A fitted model's guesses for materials that may not exist (not simulated directly):

## InSe (0001) (P-6m2) on top of CdS (10-10) (P6₃mc)
ML-r2SCAN+rVV10 with HSE06 band edges results
valence band lineup (InSe measured from CdS): 0.6 eV

## Zn₃S₂O₉ (001) surface [P2₁/m]
an ML model of the study of adsorption in HSE06+D4 (starting from r2SCAN's structures) results
E_ads of CO (HSE06+D4): -0.4 eV

## MgAg₃PdPt₅O₁₂ [P-1]
ML-DFT (r2SCAN) results
formation enthalpy: -0.7 eV atom⁻¹

## Sr₄AgAu₇Se₈ [P-1]
ML-DFT (r2SCAN) results
hole mass: 1.3 m0

## YSc₂₀Sn₃Sb₈ [P-4m2]
ML-DFT (r2SCAN) results
formation enthalpy: -0.8 eV atom⁻¹

## Te₃O [P4/mmm]
ML-r2SCAN+rVV10 results
plasma energy: 7.8 eV

## Cs₂AgPuBr₆ [P-3m1]
ML-r2SCAN+rVV10 results
remark: without LO-TO splitting
highest optical phonon frequency at Γ: 178 cm⁻¹

## Ba₂FeWO₆ (112) surface [I4/mmm]
ML-DFT (r2SCAN) results
surface energy σ: 0.9 J/m2

## crystalline W3TiN4 on amorphous ZrO2 with 7 O/nm² between them
ML-DFT (r2SCAN) results
remark: a learned potential made the glass
unrelaxed work of adhesion: 4.4 J/m2

## Ni₃B (001) (Pnma)/CaIn₂P₂ (0001) (P6₃/mmc) interface
ML-r2SCAN+rVV10 with HSE06 band edges results
remark: this method failed a lab check
φBn: 1.2 eV

## Fm-3m Cu(100) on F-43m GaAs(110)
ML-r2SCAN+rVV10 results
remark: this method failed a lab check
ideal work of separation (W_sep): 1.7 J/m2

## Fd-3m LaRu2(110) on P4/mmm FePt(001)
ML-r2SCAN+rVV10 results
remark: this method failed a lab check
ideal work of separation (W_sep): 4.5 J/m2

## Cr₂MnB₂ (100) surface [P4/mbm]
ML-DFT (PBEsol) results
surface energy σ: 3.8 J/m2

## BaYNb₂O₃N₃ [P1]
ML-hybrid DFT (HSE06) results
static εr: 41

## AlF₃ (10-11) (R-3c)/TaGe₂ (0001) (P6₂22)
ML-r2SCAN+rVV10 results
remark: this method failed a lab check
ideal work of separation (W_sep): 1.0 J/m2

## Ag₂CdGeSeS₃ [Pc]
ML-DFT (r2SCAN) results
r2SCAN high-frequency relative permittivity: 6.6

## Mg₄MnO₅ [P2/c], neutral O monovacancy (V_O), O-rich
ML-r2SCAN+U results
defect formation energy: 6.7 eV

## NiSi on AlGaN2(10-10)
ML-r2SCAN with HSE06 band edges results
remark: this method failed a lab check
φBn: 1.6 eV

## Sr₆Ru₃O₁₂Br₂ [P-3m1]
ML-hybrid DFT (HSE06) results
estimated Eg: 1.6 eV

## hafnium disulfide [Fd-3m], F-for-S substitution (F_S)
ML-DD-RSH-CAM results
remark: further charges may be stable
(+1/0) defect level above the top of the valence band: 1.6 eV

## NaAg2SbS4 [P3221]
ML-r2SCAN+rVV10 results
estimated Eg: 1.0 eV

## AgVF₆ [P-1]
ML-hybrid DFT (HSE06) results
estimated Eg: 2.5 eV

## CsCaInS3 [Cmcm]
ML-DFT (r2SCAN) results
remark: without LO-TO splitting
highest optical phonon frequency at Γ: 343 cm⁻¹

## amorphous In22Si14As3Se61
ML-r2SCAN+rVV10 results
remark: a learned potential made the glass
mass density ρm: 4.5 g/cm^3

## Tc₈Cu (100) surface [I4/mmm]
ML-DFT (r2SCAN) results
WF: 4.2 eV

## hafnium strontium silicon oxynitride glass (Hf₀.₈₂Sr₀.₁₄Si₀.₀₄O₁.₄₂₃N₀.₂₉₁)
ML-r2SCAN+rVV10 results
remark: a learned potential made the glass
mass density ρm: 8.6 g/cm^3

## NbIr₃ (111) surface [Pm-3m]
ML-DFT (r2SCAN) results
WF: 5.2 eV

## Cs₃VF₆ [C2/m]
ML-r2SCAN+U and HSE06 results
static εr: 7

## Sn2CeBr6 [C2/m]
ML-hybrid DFT (HSE06) results
estimated Eg: 2.5 eV

## Yb₃Ge₅ in contact with CdS (10-10)
ML-DFT (r2SCAN) results
interfacial energy per unit area (γ_int): -0.7 J/m2

## Sr₃MgF₆ [P2₁/c]
ML-r2SCAN+U results
me*: 0.6 m0

## Sr3CdO4 [Cmmm]
ML-DFT (r2SCAN) results
shear elastic modulus: 54 GPa